Rough figures, taken from calculations and perturbed at random

polar orthorhombic HfO2, Hf monovacancy paired with Si occupying one Hf site at nearest-neighbour distance | approximate HSE06 (remark: the host may rearrange around Si_Hf–v_Hf(0); the host may rearrange around Si_Hf–v_Hf(-2)) | 0/-2 charge-state transition energy above the VBM: 1.46 eV
beta-Ga2O3, Be replacing a Ga atom paired with Be at a Ga site | approximate HSE06 | E_B (neutral): 0.31 eV
diamond cubic Si [Fd-3m], first-neighbour pair formed by N substituting for Si and an extra H atom between lattice sites | approximate HSE06 | charge-neutral pair binding energy: 2.46 eV
wurtzite GaN, vacancy on the gallium site | approximate HSE06 | position of the -1/-2 level above the VBM: 1.97 eV
Hf0.5Zr0.5O2 in hafnia's polar orthorhombic form, with Hf and Zr in alternate (001) planes, nearest-neighbor pair of a vacant oxygen site and fluorine at an oxygen site | approximate HSE06 | transition level above valence band (+2/+1): 3.49 eV
3C-SiC, Al atom occupying a Si site next to an Al atom occupying a Si site | approximate HSE06 | complex binding energy with E_F at mid-gap: -0.18 eV
hexagonal La2O3, fluorine on the oxygen site paired with yttrium in place of one lanthanum atom | approximate HSE06 | equilibrium binding energy at the host's own trapped hole's level: 0.06 eV
rutile TiO2, Mg_Ti substitution | approximate HSE06 (remark: sensitive to the host's soft mode) | E(0/-2) − E_VBM: 0.62 eV
sapphire (Al2O3), Si_Al-Zr_Al pair | approximate HSE06 | charge-neutral pair binding energy: 2.67 eV